According to ML-r2SCAN, SrCuF₅ (#12) has a m_e* of 5.0 m₀.

According to ML-r2SCAN, Mg₂CdO₃ (010) (#9) has an ionization potential (IP) of 5.68 eV.

At the ML-r2SCAN level, BiMo₃Pd₂Pt₅ (#65) shows a bulk modulus K of 202 GPa.

According to an ML model of the study of adsorption in HSE06+D4 (starting from r²SCAN's structures), CsPd₆S₂ (101̄0) (#147) has a ΔE_ads(CO) at the HSE06-D4 level of -1.93 eV.